Surrogate-model predictions

β-Ga2O3, diffusing Al interstitials carrying total charge +1
functional: surrogate r2SCAN
rate-limiting migration barrier: 1.33 eV

zinc-blende GaP, Ru_i(0)
functional: ML-predicted r2SCAN
migration barrier: 0.98 eV

ZnTe [F-43m], As hopping via vacancies, zinc-blende, on Te's site, paired with a vacancy of Te, charge +2
functional: ML-HSE06
migration barrier: 1.43 eV

SiC [F-43m], interstitial Mo diffusion, 3C, charge +2
functional: ML-estimated r2SCAN
migration barrier: 2.51 eV